Neural-network predictions for materials that may not exist (not first-principles results).

[ML-r2SCAN] hexagonal YSi2: ΔEf = -0.51 eV per atom
[ML-r2SCAN+rVV10] Pr3TaO4F6 [P6_3/m]: ΔEf = -3.92 eV per atom
[ML-HSE06] CdMgAsI [P-3m1]: ΔEf = -0.63 eV per atom
[ML-r2SCAN] Fe2TlB2 [I4/mmm]: ΔEf = 0.11 eV per atom
[ML-r2SCAN] Y2FeCo5B10Pt2 [P-31m]: ΔEf = -0.43 eV per atom
[ML-r2SCAN] Na2SrBiF6 [Cmc2_1]: ΔEf = -3.05 eV per atom
[ML-HSE06] Cs3Fe2BSe6 [Cmcm]: ΔEf = -0.88 eV per atom
[ML-r2SCAN] KCuF4 [C2/c]: ΔEf = -2.19 eV per atom
[ML-r2SCAN+rVV10] Sr6Ca4Th3Pd2O20 [Cmmm]: ΔEf = -3.01 eV per atom
[ML-r2SCAN] NbWGeSi3 [R3m]: ΔEf = -0.25 eV per atom
[ML-r2SCAN] SrRh4As6 [C2/c]: ΔEf = -0.71 eV per atom
[ML-r2SCAN] Zr3Ta3NiO5 [Imm2]: ΔEf = -2.26 eV per atom
[ML-r2SCAN] Sc6Nb3Ge3Te5S4 [P4]: ΔEf = -1.27 eV per atom
[ML-r2SCAN+U] CuBa6NiO8 [P4/mmm]: ΔEf = -2.41 eV per atom
[ML-r2SCAN+rVV10] La14CAs8S7 [P4bm]: ΔEf = -2.00 eV per atom
[ML-r2SCAN] Pa2As4O11 [P-1]: ΔEf = -2.31 eV per atom
[ML-r2SCAN+rVV10] LiIn5AgAs3S4 [P21]: ΔEf = -0.60 eV per atom
[ML-r2SCAN] ordered TcCo2Ge0.25Si0.75 [R-3m]: ΔEf = -0.21 eV per atom
[ML-r2SCAN] YPt7Ge2 [I4/mmm]: ΔEf = -0.69 eV per atom
[ML-r2SCAN+rVV10] Li2TeO4 [C2/c]: ΔEf = -1.73 eV per atom
[ML-r2SCAN] LuCo2 [I4_1/amd]: ΔEf = -0.18 eV per atom
[ML-r2SCAN] Ti6MnGe [P2_1/m]: ΔEf = -0.22 eV per atom
[ML-r2SCAN+rVV10] CsAsH2 [Pmmn]: ΔEf = -0.35 eV per atom
[ML-r2SCAN] V3Ga2In [Cmmm]: ΔEf = -0.20 eV per atom